Rough figures, taken from calculations and perturbed at random

At the approximate HSE06 hybrid DFT level, C on O's site next to S on O's site in monoclinic HfO2 (P21/c) (remark: C_O–S_O(+6) may not be converged; C_O–S_O(+4) may not be converged; a level of C_O–S_O may be missing) shows a (6+/4+) transition level above the valence band of 2.37 eV.